Machine-learning estimates (not calculations):

formula & symmetry & theory & result \\
\hline
rhombohedral HgSrO₂ & R3̄m & ML-DFT (r2SCAN) & Pugh ratio (K/G) 4.5 \\
RbLiThO3 & Cmcm & ML-r²SCAN+rVV10 & predicted direct band gap with SOC 4.3 eV \\